- cubic AcPt2 (#227): ML-DFT-r2SCAN reflectance (650 nm) 57.5 %